# Predictions of a model fitted to DFT for materials that may not exist (not first-principles results)

amorphous Si61Al32Ca7 oxynitride with 36% N
functional: ML-r2SCAN+rVV10
remark: a learned potential made the glass
mean nearest-neighbour bond distance: 1.809 Å

C76H17Ti7 glass (density 2.886 g/cm³)
functional: ML-r2SCAN+rVV10
remark: a learned potential made the glass
mean nearest-neighbour bond distance: 1.575 Å

42.4SiO2-27.2GeO2-21.7ZrO2-8.7P2O5 glass (mol%)
functional: ML-r2SCAN+rVV10
remark: a learned potential made the glass
mean nearest-neighbour bond distance: 1.753 Å

41.1SiO2-14.3Y2O3-25.1HfO2-19.4TiO2 glass (mol%)
functional: ML-r2SCAN+rVV10
remark: a learned potential made the glass
mean nearest-neighbour bond distance: 2.014 Å

Sb44As23Se33 glass
functional: ML-r2SCAN+rVV10
remark: a learned potential made the glass
mean nearest-neighbour bond distance: 2.677 Å

amorphous Ga15Te67Si18
functional: ML-r2SCAN+rVV10
remark: a learned potential made the glass
mean nearest-neighbour bond distance: 2.603 Å

amorphous Ti59Ta41 oxynitride with 37% N
functional: ML-r2SCAN+rVV10
remark: a learned potential made the glass
mean nearest-neighbour bond distance: 2.007 Å

Sr0.53P0.29Mg0.18O0.873N0.374 glass
functional: ML-r2SCAN+rVV10
remark: a learned potential made the glass
mean nearest-neighbour bond distance: 2.310 Å

non-crystalline Fe57Co20B9Mo14
functional: ML-r2SCAN
remark: a learned potential made the glass
mean nearest-neighbour bond distance: 2.567 Å

37.9Nb2O5-62.1ZrO2 glass (mol%)
functional: ML-r2SCAN+rVV10
remark: a learned potential made the glass
mean nearest-neighbour bond distance: 2.049 Å

amorphous Al46Hf33Si21 oxynitride with 5% N
functional: ML-r2SCAN+rVV10
remark: a learned potential made the glass
mean nearest-neighbour bond distance: 1.904 Å

Sr23Sb35Se42 glass
functional: ML-r2SCAN+rVV10
remark: a learned potential made the glass
mean nearest-neighbour bond distance: 2.785 Å

amorphous Zr73Hf19La8 oxide
functional: ML-r2SCAN+rVV10
remark: a learned potential made the glass
mean nearest-neighbour bond distance: 2.162 Å

As7Se47S46 glass
functional: ML-r2SCAN+rVV10
remark: a learned potential made the glass
mean nearest-neighbour bond distance: 2.243 Å

54ZrO2-29GeO2-17HfO2 glass (mol%)
functional: ML-r2SCAN+rVV10
remark: a learned potential made the glass
mean nearest-neighbour bond distance: 2.055 Å

non-crystalline Cu60Ti40
functional: ML-r2SCAN
remark: a learned potential made the glass
mean nearest-neighbour bond distance: 2.684 Å

non-crystalline Co27Ni31Ta24Y18
functional: ML-r2SCAN
remark: a learned potential made the glass
mean nearest-neighbour bond distance: 2.799 Å

amorphous Al66Hf34 oxynitride with 20% N
functional: ML-r2SCAN+rVV10
remark: a learned potential made the glass
mean nearest-neighbour bond distance: 1.946 Å

As26Ga18S56 glass
functional: ML-r2SCAN+rVV10
remark: a learned potential made the glass
mean nearest-neighbour bond distance: 2.303 Å

Ge14S86 glass
functional: ML-r2SCAN+rVV10
remark: a learned potential made the glass
mean nearest-neighbour bond distance: 2.147 Å

75TiO2-25MgO glass (mol%)
functional: ML-r2SCAN+rVV10
remark: a learned potential made the glass
mean nearest-neighbour bond distance: 1.966 Å

non-crystalline Co71Zr12B11Mo6
functional: ML-r2SCAN
remark: a learned potential made the glass
mean nearest-neighbour bond distance: 2.560 Å

amorphous Ti60Ge25Zr15 oxide
functional: ML-r2SCAN+rVV10
remark: a learned potential made the glass
mean nearest-neighbour bond distance: 1.938 Å

amorphous W48Mg31B21 oxide
functional: ML-r2SCAN+rVV10
remark: a learned potential made the glass
mean nearest-neighbour bond distance: 1.847 Å

non-crystalline Co69P11B11Mo9
functional: ML-r2SCAN
remark: a learned potential made the glass
mean nearest-neighbour bond distance: 2.468 Å

58.3SnO2-19.2Ga2O3-13.2In2O3-9.3WO3 glass (mol%)
functional: ML-r2SCAN+rVV10
remark: a learned potential made the glass
mean nearest-neighbour bond distance: 2.028 Å

amorphous Si46W29H15C10 at 2.202 g/cm³
functional: ML-r2SCAN+rVV10
remark: a learned potential made the glass
mean nearest-neighbour bond distance: 2.161 Å

non-crystalline Zr83P9Co8
functional: ML-r2SCAN
remark: a learned potential made the glass
mean nearest-neighbour bond distance: 3.117 Å

amorphous Sb16As41Mo28Te15
functional: ML-r2SCAN+rVV10
remark: a learned potential made the glass
mean nearest-neighbour bond distance: 2.621 Å

78ZrO2-14SiO2-8TiO2 glass (mol%)
functional: ML-r2SCAN+rVV10
remark: a learned potential made the glass
mean nearest-neighbour bond distance: 2.072 Å

amorphous C92Re8 at 2.414 g/cm³
functional: ML-r2SCAN+rVV10
remark: a learned potential made the glass
mean nearest-neighbour bond distance: 1.540 Å

77.4ZrO2-7.5Ta2O5-15.1TiO2 glass (mol%)
functional: ML-r2SCAN+rVV10
remark: a learned potential made the glass
mean nearest-neighbour bond distance: 2.090 Å